Approximate values from a learned model for known or invented materials (not calculations)

Compound & Space group & Functional & Result \\
\hline
Ru12IrNb5MnTa5 & No. 71 & ML-r2SCAN & highest plasma frequency 3.77 eV \\
Zn4LuGe2 & No. 136 & ML-r2SCAN & permittivity at 633 nm (ε2) 30.6 \\
Sr4Ni5SnAs5 & P-6m2 & ML-r2SCAN & elastic constant (C13) 49 GPa \\
Pt3RhY2Si4 & No. 115 & ML-r2SCAN & wavelength (dip in reflectance) 492 nm \\